Neural-network predictions for real and hypothetical materials (not first-principles results):

ML-r²SCAN+U+rVV10 run on I₈Mn₃Tl (space group R-3m) finished: reflectance (dip in reflectance) = 14.6 %
ML-r2SCAN run on N₈Sc₅Ta₃ (space group C2/m) finished: reflectance (dip in reflectance) = 12.8 %
ML-r2SCAN run on AgCaY₂ (space group P2₁/m) finished: reflectance (dip in reflectance) = 45.1 %
ML-r2SCAN run on FeLa₂O₂ (space group I4/mmm) finished: reflectance (dip in reflectance) = 26.2 %
ML-r2SCAN run on TiYAl2 (space group P4/mmm) finished: reflectance (dip in reflectance) = 48.1 %
ML-r2SCAN run on YZn2P2 (space group I-42m) finished: reflectance (dip in reflectance) = 29.7 %
ML-r2SCAN run on CaS₄Sc₃ (space group Cmmm) finished: reflectance (dip in reflectance) = 2.7 %
ML-r2SCAN run on GaSc₂ (space group P2₁3) finished: reflectance (dip in reflectance) = 41.5 %
ML-r2SCAN run on SrPt2CuSb2 (space group P-3m1) finished: reflectance (dip in reflectance) = 34.8 %
ML-r2SCAN run on YCo4In (space group F-43m) finished: reflectance (dip in reflectance) = 48.9 %
ML-r2SCAN run on AgGa₂InMg (space group P2/m) finished: reflectance (dip in reflectance) = 74.7 %
ML-r2SCAN run on AlGa₂Hf (space group Pmn2₁) finished: reflectance (dip in reflectance) = 52.1 %
ML-r2SCAN run on Al3TaIr12 (space group P4/mmm) finished: reflectance (dip in reflectance) = 53.5 %
ML-r2SCAN run on CuPt₂Si₂Y (space group P-3m1) finished: reflectance (dip in reflectance) = 32.6 %
ML-r2SCAN run on Pd₆TeZr (space group P4/mmm) finished: reflectance (dip in reflectance) = 48.5 %
ML-r2SCAN run on Ag₂BaNi (space group Cmcm) finished: reflectance (dip in reflectance) = 49.3 %